Machine-learning estimates, not calculations

At the surrogate r²SCAN+rVV10 level, Pt$_3$Si(10$\bar{1}$) [C2/m] with a LaCuO$_3$(01$\bar{1}$2) [R$\bar{3}$c] overlayer shows an ideal work of separation of 3.32 J m⁻².
According to surrogate r²SCAN+rVV10, CaF$_2$(110) [Fm$\bar{3}$m] with a TiRe(110) [Pm$\bar{3}$m] overlayer (remark: this method failed a lab check: work of separation) has an ideal work of separation of 0.74 J m⁻².
At the surrogate r²SCAN+rVV10 level, RuO$_2$(100) [P4$_2$/mnm] with a MgB$_2$(10$\bar{1}$1) [P6/mmm] overlayer shows an ideal work of separation of 4.24 J m⁻².
At the surrogate r²SCAN+rVV10 level, NdSF(001) [P4/nmm] with a Zr$_5$Te$_4$(110) [I4/m] overlayer (remark: this method failed a lab check: work of separation) shows an ideal work of separation of 0.87 J m⁻².